Rough figures, taken from calculations and perturbed at random.

The segregation energy per defect for the Cu Σ11(113) GB in a 3× cell with a tight-site vacancy and C dopants (interstitial site 1 plus loose substitutional site), according to approximate r2SCAN (Ansatz, relaxing), is -0.99 eV.
System: a Σ11(113) rhodium boundary with its compressed lattice site occupied by Si solute; functional: approximate r2SCAN (VASP, on a learned potential's structure, coarse mesh); segregation energy per defect: -0.03 eV.
Approximate HSE06 predicts the binding energy (positive if they attract) (between neutral defects) for a defect pair of Sb replacing Sn and Sb replacing Sn (Sb$_\text{Sn}$–Sb$_\text{Sn}$) in rutile tin dioxide (P4$_{2}$/mnm) to be -0.65 eV.
The approximate HSE06 value of the segregation energy (from the interior of Si0.5Ge0.5) for an interfacial Sn_Ge or Sn_Si defect in the Si$_{0.5}$Ge$_{0.5}$/Si(111) heterostructure (1.95 x 10^14 cm^-2) (remark: the alloy is an ordered stand-in) is 0.03 eV.
Density functional theory with approximate r2SCAN puts the lowest energy found relative to the nearest pair (charge +1, 4.34 Å apart) for a defect pair of the O vacancy and Zn replacing In (V$_\text{O}$–Zn$_\text{In}$) in bixbyite indium oxide (Ia$\bar{3}$) at 0.9 eV.
Approximate LDA (VASP, on a learned potential's structure) segregation energy per defect for Cu Σ5(310) GB + C_i (site 1) + C_i (site 3): -0.3 eV.
Based on approximate r2SCAN+rVV10 with HSE06 band edges, the hole barrier from the lower sheet into the upper for PtSTe on WSi2N4 (remark: this method failed a lab check: barrier for holes) is estimated at about -0.65 eV.
Result for a defect pair of the O interstitial and the O interstitial (O$_\text{i}$–O$_\text{i}$) in β-silicon nitride (P6$_{3}$/m) (remark: O_i–O_i can rearrange into a lower defect), approximate PBE0 level, binding energy (positive if they attract) (O_i(0) + O_i(0) → O_i–O_i(0)): 1.1 eV.
Next is Fm-3m CaF2(110) on F-43m ZnSe(110), where approximate r2SCAN+rVV10 with HSE06 band edges puts the conduction offset (film less substrate) at about 2.26 eV.
According to approximate HSE06+SOC, the hole barrier from the first layer into the second for the interface of InAs$_{0.625}$Sb$_{0.375}$ with InAs (substrate: GaSb(001)) (remark: a layer has next to no gap) equals about 0.3 eV.
When the TiSe$_{2}$/1L SnO junction is treated with approximate r2SCAN+rVV10, the unrelaxed work of separation is 0.0 J/m².
Note that the approximate r2SCAN lowest energy found relative to the nearest pair (charge -2, 4.14 Å apart) for F on O's site next to a vacancy of Al in rhombohedral LaAlO3 (R-3c) is 0.74 eV.
At the approximate HSE06 level, the top of the highest hop in which the guest moves for the Zn–vacancy pair moving on the Ga sublattice in gallium phosphide (GaP) (F$\bar{4}$3m, zinc-blende, 4- charge state) (remark: The guest and the vacancy have formal charges of one sign, so they may repel, and be kept together only by the definition) is about 1.79 eV.
The migration barrier (within the (0 0 1) plane) obtained with approximate HSE06 for interstitial Fe diffusion in tungsten diselenide (WSe$_{2}$) (P6$_{3}$/mmc, bulk 2H, 1+ charge state, unpaired electrons: 3) is about 0.15 eV.
For the electron barrier from the first layer into the second of the interface of GaAs$_{0.1875}$Sb$_{0.8125}$ with InAs$_{0.9375}$Sb$_{0.0625}$ (substrate: InAs(001)), approximate HSE06+SOC yields about -0.88 eV.
The entry for a defect pair of P replacing N and Li replacing Ga (P$_\text{N}$–Li$_\text{Ga}$) in wurtzite gallium nitride (remark: Li_Ga–P_N(+4) can rearrange into a lower defect; Li_Ga–P_N(+4) has rearranged away from the named sites; Li_Ga–P_N(+2) can rearrange into a lower defect; Li_Ga–P_N can rearrange into a lower defect) records the approximate HSE06 transition level above valence band (+4/+2) as about -0.21 eV.
The approximate HSE06 data give the transition level below conduction band (+1/0) for a defect pair of the C vacancy and B replacing Si (V$_\text{C}$–B$_\text{Si}$) in 4H-silicon carbide (P6$_{3}$mc) as 1.14 eV.
